Machine-learning estimates for materials that may not exist:

Within ML-r2SCAN meta-GGA, As₃La₂Ni₄Pt (P-4m2) is found to have a K0 of 132 GPa.